Surrogate-model predictions

ML-predicted HSE06 predicts that Nb on Hf's site next to P on Hf's site in monoclinic HfO2 in P21/c (remark: shallow levels aren't counted) has a 0/-1 level, VBM-referenced of 4.06 eV.
ML-predicted HSE06 predicts that the 1NN complex of the Li-on-Si substitution with a vacancy left by a missing O atom in low quartz (SiO2) (remark: shallow levels aren't counted) has a transition level above valence band (+2/+1) of 0.13 eV.
ML-HSE06 gives the first-neighbour pair formed by one Ta atom in place of a host Ga atom and substitutional Ta on the Ga site in wurtzite GaN in P63mc (remark: shallow levels aren't counted) a +4/+3 level, VBM-referenced of 1.49 eV.